ML-DFT-r2SCAN predicts that amorphous Mg0.52Si0.48O1.35N0.09 (remark: a learned potential made the glass) has a formation energy of -2.80 eV/atom.